Surrogate-model predictions

- alpha-quartz SiO2 [P3221], Cd on Si's site next to Nb on Si's site: surrogate HSE06 binding energy (positive if they attract) (between neutral defects) 4.41 eV
- Al2O3 [R-3c], Au interstitial migration, corundum, 2+ charge state: ML-r2SCAN migration barrier 1.87 eV